Machine-learning estimates, not calculations

Ta2GaC(0001) (P63/mmc)/LaPt2(111) (Fd-3m) junction; ML-estimated r²SCAN+rVV10; work per unit area to separate the interface into two free surfaces: 3.7 J m⁻²
Ta2AlC(0001) (P63/mmc)/Tb(10-10) (P63/mmc) junction; ML-estimated r²SCAN+rVV10; work per unit area to separate the interface into two free surfaces: 3.4 J m⁻²
Ru(10-11) (P63/mmc)/Co2FeAl(111) (Fm-3m) junction; ML-estimated r²SCAN+rVV10; work per unit area to separate the interface into two free surfaces: 4.9 J m⁻²
Ti2C(100) (Fd-3m)/Mg(10-10) (P63/mmc) junction; ML-estimated r²SCAN+rVV10; work per unit area to separate the interface into two free surfaces: 1.9 J m⁻²
P42/mnm GeO2(101) on P63mc GaN(10-10); ML-estimated r²SCAN+rVV10; work per unit area to separate the interface into two free surfaces: 0.9 J m⁻²
CsAuCl3(001) (I4/mmm)/C(100) (Fd-3m) junction; ML-estimated r²SCAN+rVV10; work per unit area to separate the interface into two free surfaces: 0.2 J m⁻²
BaPd(111) (Cmcm)/Co(111) (Fm-3m) junction; ML-estimated r²SCAN+rVV10; work per unit area to separate the interface into two free surfaces: 2.1 J m⁻²
P63/mmc SrIn2P2(0001) on P21/m V2O5(001); ML-estimated r²SCAN+rVV10; work per unit area to separate the interface into two free surfaces: 1.2 J m⁻²
Ni(111) on OsB2(210) (ruthenium diboride structure); ML-estimated r²SCAN+rVV10 (remark: this method has passed no lab check, and failed one on pairs that react); reversible work per unit area to separate the interface into two free surfaces: 3.8 J m⁻²
P4/nmm SnO(001) on P-43m Cu3VS4(100); ML-estimated r²SCAN+rVV10; work per unit area to separate the interface into two free surfaces: 0.7 J m⁻²
Pm-3m ErMg(100) on P63/mmc Zr(10-10); ML-estimated r²SCAN+rVV10; work per unit area to separate the interface into two free surfaces: 2.5 J m⁻²
Pr2O2Te(101) (I4/mmm)/Sr2TiO4(110) (I4/mmm) junction; ML-estimated r²SCAN+rVV10; work per unit area to separate the interface into two free surfaces: 0.8 J m⁻²
Nb(110) (Im-3m)/BaAgSb(0001) (P63/mmc) junction; ML-estimated r²SCAN+rVV10 (remark: this method failed a lab check: work of separation); work per unit area to separate the interface into two free surfaces: 0.6 J m⁻²
ZrN(100) (Fm-3m)/PtS2(0001) (P-3m1) junction; ML-estimated r²SCAN+rVV10 (remark: this method failed a lab check: work of separation); work per unit area to separate the interface into two free surfaces: 1.8 J m⁻²
ThN(111) (Fm-3m)/TiSb2(110) (I4/mcm) junction; ML-estimated r²SCAN+rVV10; work per unit area to separate the interface into two free surfaces: 2.4 J m⁻²
PdCoO2(01-12) (R-3m)/Ho(0001) (P63/mmc) junction; ML-estimated r²SCAN+rVV10; work per unit area to separate the interface into two free surfaces: 4.3 J m⁻²
Ta2N(11-2-1) (P-31m)/SrGa4(103) (I4/mmm) junction; ML-estimated r²SCAN+rVV10; work per unit area to separate the interface into two free surfaces: 2.2 J m⁻²
Fe3Si(110) (Fm-3m)/Ba3MgNb2O9(10-12) (P-3m1) junction; ML-estimated r²SCAN+rVV10 (remark: this method failed a lab check: work of separation); work per unit area to separate the interface into two free surfaces: 1.5 J m⁻²
MnPt(101) (P4/mmm)/CoPt(100) (P4/mmm) junction; ML-estimated r²SCAN+rVV10; work per unit area to separate the interface into two free surfaces: 4 J m⁻²
WB(001) (I41/amd)/Ti(10-11) (P63/mmc) junction; ML-estimated r²SCAN+rVV10; work per unit area to separate the interface into two free surfaces: 5.1 J m⁻²
TbMg(110) (Pm-3m)/MgF2(110) (P42/mnm) junction; ML-estimated r²SCAN+rVV10 (remark: this method failed a lab check: work of separation); work per unit area to separate the interface into two free surfaces: 1 J m⁻²
Al(111) (Fm-3m)/SrMg2N2(0001) (P-3m1) junction; ML-estimated r²SCAN+rVV10 (remark: this method failed a lab check: work of separation); work per unit area to separate the interface into two free surfaces: 1.3 J m⁻²
Cu(100) (Fm-3m)/Cu2CdSnTe4(001) (I-42m) junction; ML-estimated r²SCAN+rVV10 (remark: this method failed a lab check: work of separation); work per unit area to separate the interface into two free surfaces: 1.5 J m⁻²
Fm-3m Al(111) on I4/mcm Ta5Si3(110); ML-estimated r²SCAN+rVV10; work per unit area to separate the interface into two free surfaces: 3.6 J m⁻²
Pm-3n V3Si(111) on R-3m Bi2Te2S(0001); ML-estimated r²SCAN+rVV10 (remark: this method failed a lab check: work of separation); work per unit area to separate the interface into two free surfaces: 2.3 J m⁻²
Fm-3m NbC(100) on Pnma ThS2(100); ML-estimated r²SCAN+rVV10 (remark: this method failed a lab check: work of separation); work per unit area to separate the interface into two free surfaces: 0.9 J m⁻²
Co2AlSi2(0001) (P-3m1)/PtCoO2(01-12) (R-3m) junction; ML-estimated r²SCAN+rVV10; work per unit area to separate the interface into two free surfaces: 2.3 J m⁻²
P63/mmc SrIn2P2(0001) on P42/nmc ZrO2(101); ML-estimated r²SCAN+rVV10; work per unit area to separate the interface into two free surfaces: 1 J m⁻²
NbAs(001) (I41md)/TiAl(001) (P4/mmm) junction; ML-estimated r²SCAN+rVV10; work per unit area to separate the interface into two free surfaces: 4.2 J m⁻²
TaN(10-10) (P-62m)/PdGe(101) (Pnma) junction; ML-estimated r²SCAN+rVV10; work per unit area to separate the interface into two free surfaces: 2.9 J m⁻²
GaSe(0001) (P-6m2)/Al4C3(0001) (R-3m) junction; ML-estimated r²SCAN+rVV10; work per unit area to separate the interface into two free surfaces: 0.3 J m⁻²
HfTe3(001) (P21/m)/CsAgO(110) (I4/m) junction; ML-estimated r²SCAN+rVV10 (remark: this method failed a lab check: work of separation); work per unit area to separate the interface into two free surfaces: 0.4 J m⁻²